Crystal & Space group & Case & Method & Remark & Result \\
\hline
SCuAl$_{2}$ & P2$_{1}$3, #198 & - & ML-r²SCAN & - & theoretical density 3.85 g/cc \\
Ta$_{2}$Rh$_{5}$Si & Pbam, #55 & - & ML-r²SCAN & - & E$_{form}$ (SOC) -0.71 eV/atom \\
a-Sr$_{0.25}$Fe$_{0.2}$N$_{0.06}$H$_{0.49}$ (2.380 g/cc) & - & - & ML-r2SCAN with HSE06's shift & a learned potential made the glass; this method failed a lab check & refractive index at a wavelength of 633 nm 2.397 \\
CdMnTeO$_{6}$ & P312, #149 & - & ML-r2SCAN+U & - & basal-plane hole effective mass 4.6 m_0 \\
IrF$_{3}$ & R$\bar{3}$c, #167 & S-on-F substitution (S$_{F}$) & ML-HSE & further charges may be stable & E$_{CBM}$ - E(0/-1) 0.74 eV \\
Nd$_{2}$Zn$_{6}$Sn$_{3}$ & P$\bar{6}$2m, #189 & - & ML-r²SCAN & - & L* value 83.1 \\
MgS$_{1-x}$Te$_{x}$ (x = 0.4375)/Al$_{0.75}$Ga$_{0.25}$As$_{0.8125}$Sb$_{0.1875}$ heterostructure, pseudomorphic on GaAs$_{0.8125}$Sb$_{0.1875}$(001) & - & - & ML-HSE06 + spin-orbit coupling & - & predicted energy gap of Al$_{0.75}$Ga$_{0.25}$As$_{0.8125}$Sb$_{0.1875}$ 1.73 eV \\
Nd$_{3}$Ge$_{4}$S$_{8}$Br$_{4}$F & P$\bar{1}$, #2 & - & ML-r²SCAN & - & isochoric specific heat capacity (298 K) 0.351 J/g·K \\
NbW$_{3}$ & P4/mmm, #123 & - & ML-r²SCAN & - & reflectance at a wavelength of 650 nm 59.5 % \\
MgZn$_{3}$S$_{4}$ & R$\bar{3}$m, #166 & at a temperature of 300 K & ML-r2SCAN+rVV10 & - & constant-volume volumetric heat capacity ρc_v 2.18 MJ/(m³ K) \\
Hg$_{0.6875}$Zn$_{0.1875}$Cd$_{0.125}$S$_{0.0625}$Te$_{0.9375}$/Cd$_{x}$Mg$_{1-x}$Te (x = 0.875) heterostructure, pseudomorphic on CdTe(110) & - & - & ML-HSE06 + spin-orbit coupling & - & predicted energy gap of Cd$_{0.875}$Mg$_{0.125}$Te 1.46 eV \\
Hf$_{3}$Al$_{2}$BPd$_{3}$C$_{3}$ & Pm, #6 & - & ML-r²SCAN & - & V/N 13.2 A^3/atom \\
Mn$_{2}$ZnN & P6$_{3}$/mmc, #194 & - & ML-r²SCAN & - & imaginary dielectric function ε$_{2}$ (interband only) at 1.5 eV 23.6 \\
Na$_{2}$NiHfO$_{4}$ & Pmn2$_{1}$, #31 & at a temperature of 300 K & ML-r²SCAN & - & ω at 90% κ$_{ph}$ accumulation 192 1/cm \\
Ni$_{3}$Sn$_{4}$(001) [C2/m]/CsBr(100) [Pm$\bar{3}$m] stack & - & - & ML-r2SCAN+rVV10 with HSE06 band edges & this method failed a lab check & Schottky barrier height for holes 3.22 eV \\
HfTiAlSbPd$_{2}$ & I$\bar{4}$2d, #122 & - & ML-r²SCAN & - & square of the maximum thickness-mode electromechanical coupling factor 0.11 % \\
CuMg$_{11}$Ni$_{12}$O$_{24}$ & P$\bar{1}$, #2 & - & ML-r2SCAN+U & - & predicted minimum vertical gap between the valence and conduction bands 1.49 eV \\
SrCaHgP2 & Cmc21 & - & ML-r2SCAN+rVV10 & - & predicted electronic band gap E$_{g}$ with SOC included 0.80 eV \\
MgNiTiO$_{4}$ & Pnma, #62 & - & ML-r2SCAN+U & - & largest phonon DOS gap 8 1/cm \\
C20H11I2F3N4 & P-1 & - & ML-r2SCAN+rVV10 & - & V/N 11.8 A^3/atom \\
SrAuAg & Pnma, #62 & - & ML-r²SCAN & - & vibrational contribution to the free energy at 50 K 14.0 meV atom⁻¹ \\
Y$_{3}$Mg$_{3}$IrPtCu & P$\bar{6}$m2, #187 & neutral Pt vacancy defect (Vac$_{Pt}$) & ML-r²SCAN & - & total magnetic moment change ΔM upon vacancy formation 0.003 μB \\
Rb$_{2}$NaGdH$_{6}$ & Fm$\bar{3}$m, #225 & - & ML-r²SCAN & - & highest longitudinal-optic (LO) polar mode frequency 1227 1/cm \\
Y$_{3}$NbS$_{7}$ & C222$_{1}$, #20 & at a temperature of 300 K & ML-r²SCAN & - & κ$_{lat}$ (c axis) 1.50 W m⁻¹ K⁻¹ \\
Ca$_{4}$AuSn$_{3}$ & Pmm2, #25 & - & ML-r²SCAN & - & best-axis ρλ 16.8 ×10⁻¹⁶ Ω m² \\
YCu$_{4}$Pt$_{2}$ & I4/mmm, #139 & - & ML-r²SCAN & - & stiffness coefficient c$_{33}$ 268 GPa \\
Rb$_{2}$TeO$_{3}$ & Cmce, #64 & - & ML-r²SCAN & - & V/N 22.2 A^3/atom \\
CaGa2S4 & Fddd & - & ML-r²SCAN & - & transverse elastic wave velocity v$_{t}$ 2.84 km s⁻¹ \\
CsAuSe$_{3}$ & C2/c, #15 & - & ML-r2SCAN+rVV10 and r2SCAN & - & highest longitudinal-optic (LO) polar mode frequency 249 1/cm \\
Pd5Al3 & P63/mcm & - & ML-r²SCAN & - & stiffness coefficient c$_{11}$ 254 GPa \\
Y$_{3}$RuIr$_{2}$Sn$_{3}$ & P$\bar{6}$2m, #189 & - & ML-r²SCAN & - & imaginary dielectric function ε$_{2}$ (interband only) at 2 eV 12.6 \\
La$_{2}$YMg$_{4}$Ge$_{3}$ & P4mm, #99 & - & ML-r²SCAN & - & root-mean-square Fermi velocity 4.10 ×10⁵ m/s \\